# Output of a DFT surrogate for known or invented materials (not simulated directly)

ML-r²SCAN run on Ba2SnTe2S2 (P21/m) finished: r²SCAN bandgap excluding SOC = 1.06 eV
ML-r²SCAN run on InAl2P3 (Pbcm) finished: r²SCAN bandgap excluding SOC = 1.82 eV
ML-r²SCAN run on CH8N3O4PTe (C2/c) finished: r²SCAN bandgap excluding SOC = 3.76 eV
ML-r²SCAN run on Ga2S3 (Cm) finished: r²SCAN bandgap excluding SOC = 2.14 eV